Surrogate-model predictions

Q: What does ML-HSE06 hybrid DFT give for a complex of a F interstitial and a N interstitial (F_i–N_i) in monoclinic hafnium oxide?
A: The binding energy Eb (neutral pair from neutral constituents, positive if bound) is 2.26 eV.

Task: estimate the ML-predicted HSE06 hybrid DFT result for a complex of a Li interstitial and a vanadium interstitial in 2H-molybdenum disulfide.
Answer: binding energy Eb (Li_i^1+ + vanadium_i^2+ → (Li_i-vanadium_i)^3+, positive if bound) -0.67 eV

Q: What does ML-estimated HSE06 hybrid DFT give for Cd on Zn's site next to Mo on Zn's site in wurtzite ZnO (P63mc)?
A: The binding energy Eb (Cd_Zn^0 + Mo_Zn^2+ → (Cd_Zn-Mo_Zn)^2+, positive if bound) is 0.13 eV.

Task: estimate the ML-estimated r2SCAN meta-GGA result for Mn hopping between interstitial positions in zinc-blende gallium phosphide (q = +2).
Answer: migration barrier 0.85 eV

Q: What does surrogate HSE06 hybrid DFT give for a complex of Fe incorporated on the Si sublattice and Na incorporated on the Si sublattice (Fe_Si–Na_Si) in alpha-quartz silica (P3_221, No. 154)?
A: The binding energy Eb (neutral pair from neutral constituents, positive if bound) is 1.78 eV.

Task: estimate the ML-predicted HSE06 hybrid DFT result for F on O's site next to Te on O's site in alpha-Al2O3 (R-3c) (remark: shallow levels aren't counted).
Answer: (2+/1+) charge transition level above the VBM 1.68 eV

Q: What does ML-HSE06 hybrid DFT give for a complex of Ga incorporated on the Si sublattice and Mg incorporated on the Si sublattice (Ga_Si–Mg_Si) in sinoite (disilicon dinitride oxide)?
A: The binding energy Eb (Ga_Si^1- + Mg_Si^0 → (Ga_Si-Mg_Si)^1-, positive if bound) is 0.5 eV.

Q: What does ML-estimated HSE06 hybrid DFT give for Fe on Ga's site next to Sb on Ga's site in β-Ga2O3 (C2/m)?
A: The binding energy Eb (Fe_Ga^0 + Sb_Ga^1+ → (Fe_Ga-Sb_Ga)^1+, positive if bound) is 0.48 eV.

Task: estimate the estimated r2SCAN meta-GGA result for As migration by the vacancy mechanism in ZrO2 (P42/nmc) (tetragonal, on O's site, paired with a vacancy of O, charge +1).
Answer: migration barrier 2.01 eV

Task: estimate the ML-estimated HSE06 hybrid DFT result for a complex of substitutional Br and substitutional O (Br_Si–O_Si) in c-silicon (remark: shallow levels aren't counted).
Answer: (1+/0) charge transition level above the VBM 0.99 eV

Q: What does surrogate HSE06 hybrid DFT give for a complex of Ba incorporated on the Ti sublattice and Nb incorporated on the Ti sublattice (Ba_Ti–Nb_Ti) in rutile (titanium dioxide) (remark: shallow levels aren't counted)?
A: The (1-/2-) charge transition level above the VBM is 3.29 eV.

Task: estimate the ML-predicted HSE06 hybrid DFT result for a complex of vanadium incorporated on the Si sublattice and Zn incorporated on the Si sublattice in zinc-blende Si0.5Ge0.5 (alloy with ordered site occupancy).
Answer: binding energy Eb (neutral pair from neutral constituents, positive if bound) 0.51 eV

Q: What does ML-r2SCAN meta-GGA give for migration of the F_Ta–V_Ta pair in rock-salt tantalum carbide?
A: The migration barrier is 4.72 eV.

Q: What does ML-estimated HSE06 hybrid DFT give for migration of the Sn_Ga–V_Ga pair in zinc-blende gallium antimonide (q = 0)?
A: The migration barrier is 1.76 eV.

Task: estimate the surrogate HSE06 hybrid DFT result for a complex of S incorporated on the As sublattice and a C interstitial (S_As–C_i) in zinc-blende gallium arsenide (remark: shallow levels aren't counted).
Answer: (1+/0) charge transition level above the VBM 0.65 eV

Q: What does estimated r2SCAN meta-GGA give for migration of the In_C–V_C pair in 4H-silicon carbide (q = -1)?
A: The migration barrier is 5.31 eV.